Estimates for ideal, clean interfaces

Calculations on P-3m1 Ge2Sb2Te5(0001) on R-3m Bi2Te3(0001) with ML-r²SCAN+rVV10 yield an interfacial work of separation of 0.31 J m-2. With ML-r²SCAN+rVV10, we obtain for cubic HfW$_2$ (100) on tetragonal AgIn$_5$Se$_8$ (001) (remark: this method failed a lab check: work of separation) an interfacial work of separation of 2.93 J m-2. With ML-r²SCAN+rVV10, we obtain for orthorhombic Sc$_2$Te$_3$ (001) on cubic Cu$_3$TaTe$_4$ (110) an interfacial work of separation of 0.69 J m-2. With ML-r²SCAN+rVV10, we obtain for cubic Si (110) on orthorhombic LaFeO$_3$ (100) an interfacial work of separation of 2.07 J m-2. Calculations on cubic Ac (111) on orthorhombic LaYO$_3$ (110) with ML-r²SCAN+rVV10 (remark: this method failed a lab check: work of separation) yield an interfacial work of separation of 1.25 J m-2. Calculations on cubic YRh$_2$ (110) on cubic Cs$_2$TeCl$_6$ (110) with ML-r²SCAN+rVV10 (remark: this method failed a lab check: work of separation) yield an interfacial work of separation of 1.79 J m-2. With ML-r²SCAN+rVV10, we obtain for cubic Ge (111) on orthorhombic Ba$_2$ZnSb$_2$ (110) an interfacial work of separation of 0.97 J m-2. With ML-r²SCAN+rVV10, we obtain for cubic RuAl (110) on tetragonal In (101) an interfacial work of separation of 2.6 J m-2. With ML-r²SCAN+rVV10, we obtain for cubic Xe (111) on rhombohedral Bi$_2$GeTe$_4$ (0001) an interfacial work of separation of 0.18 J m-2. With ML-r²SCAN+rVV10, we obtain for Fd-3m LaRh2(111) on I4/mmm Sr2ZnN2(001) (remark: this method failed a lab check: work of separation) an interfacial work of separation of 1.49 J m-2. Calculations on hexagonal BeO (11$\bar{2}$0) on cubic RbCl (110) with ML-r²SCAN+rVV10 yield an interfacial work of separation of 0.38 J m-2. With ML-r²SCAN+rVV10, we obtain for Fd-3m ZrMo2(110) on C2/m Hf2Te(001) an interfacial work of separation of 2.55 J m-2.